Crystal  Space group  Case  Theory  Remark  Result
YPtGa2  Cmcm  (010) slab  an ML model of the study of adsorption in HSE06+D4 (starting from r2SCAN's structures)  -  energy of adsorption of CO from the D4-corrected HSE06 hybrid functional -1.22 eV
crystalline W3Sc/amorphous ZrO2 gate stack, with 4.5 O/nm² at the interface  -  -  ML-DFT-r2SCAN  a learned potential made the glass; this method failed a lab check  effective work function (EWF) 3.76 eV
BiInSnGeTe6  P-3  (10-12) slab  ML-r2SCAN+rVV10  -  surface formation energy 0.35 J/m2
Cs4AgSb2Cl12  R-3m  -  ML-r2SCAN+rVV10  -  enthalpy of formation -1.64 eV/atom
CaSnAu6Se4F3  P42/mmc  -  ML-r2SCAN+rVV10  -  predicted bandgap 0.00 eV
MnPd3In4  C2/m  -  ML-DFT-r2SCAN  -  enthalpy of formation -0.43 eV/atom
W2RhPt3  Cm  -  ML-DFT-r2SCAN  -  ωp 4.10 eV
TaRh16Pt7  Cm  -  ML-DFT-r2SCAN  -  bulk modulus K 284 GPa
Rb2UTeCl5  I4mm  -  ML-r2SCAN+U  -  effective mass of electrons 7.8 mₑ
Sr2Au2Ga3  C2/m  -  ML-DFT-r2SCAN  -  mean linear CTE at 300 K 18.2 ppm/K
Pd7WSe16  R-3  -  ML-r2SCAN+rVV10  -  predicted bandgap 0.00 eV
NdAlO3  Pnma  neutral O vacancy, O-rich  ML-DFT-HSE06  -  E_form 6.73 eV
Pb5Cd3S8  R-3m  -  ML-r2SCAN+rVV10  -  effective mass of electrons 0.221 mₑ
Al(111) deposited on LaSF(001)  -  -  ML-r2SCAN+rVV10 with HSE06 band edges  this method failed a lab check  n-type Schottky barrier -0.18 eV
CoSi(100) deposited on RbLuS2(0001)  -  -  ML-r2SCAN+rVV10 with HSE06 band edges  this method failed a lab check  n-type Schottky barrier 3.01 eV
Mo2Nb3Te4  C2/m  -  ML-DFT-r2SCAN  -  shear elastic modulus 31.4 GPa